Values estimated by a neural network for known or invented materials:

When Gd(SO4)Cl in P21/c is calculated with ML-DD-r²SCANH with spin-orbit coupling, the estimated E_gap is 7.77 eV. We ran ML-r²SCAN with HSE06 band edges on a strontium atom occupying a barium lattice site in Ba2ZnTi2O7 in P-421m, no. 113 (defect formation energy minimized over growth conditions) (remark: further charges may be stable) and found that its energy of defect formation with the Fermi level at the gap centre is 0.18 eV. When PbCd16Be7O24 in Pm, no. 6 is calculated with ML-hybrid DFT (HSE06), the electronic dielectric constant is 4.32. We ran ML-DFT (r2SCAN) on the CdInAlTe4 (100) surface in I-4, no. 82 and found that its ionization potential is 5.58 eV. We ran ML-RPBE on the Y2GaSb (010) surface in Cmcm, no. 63 and found that its DFT (RPBE) adsorption energy for H* is -0.04 eV. We ran ML-hybrid DFT (HSE06) on amorphous 89Ga2O3·11Sc2O3 (remark: a learned potential made the glass) and found that its estimated energy gap including band tails is 4.23 eV. When an a-Mg0.6Ti0.4O1.4/ML MoTe2 gate stack is calculated with ML-r²SCAN with hybrid band edges (remark: a learned potential made the glass; this method failed a lab check), the CBO (Mg0.6Ti0.4O1.4 relative to MoTe2) is 1.72 eV. When Ba2AsI in R-3m, no. 166 is calculated with ML-r²SCAN+rVV10, the average electron effective mass is 0.44 m_e. When Bi5PdAuO10 in P4/ncc, no. 130 is calculated with ML-DFT (r2SCAN), the average electron effective mass is 1.08 m_e. We ran ML-HSE06 + SOC on the MgTe0.25S0.75–Ga0.625In0.375P heterointerface, (001) orientation, at the in-plane lattice constant of Hg0.0625Zn0.9375Se (remark: this method failed a lab check) and found that its conduction band offset (In0.375Ga0.625P relative to MgS0.75Te0.25) is -0.39 eV. When the oxygen vacancy in SrO in P63/mmc, no. 194 is calculated with ML-DD-RSH-CAM (remark: further charges may be stable), the (1+/0) donor level above the valence band is 4.55 eV. We ran ML-DFT (r2SCAN) on RbBaSbO4 in Pnma, no. 62 (remark: without LO-TO splitting) and found that its maximum zone-center phonon frequency (no LO-TO splitting) is 770 cm⁻¹.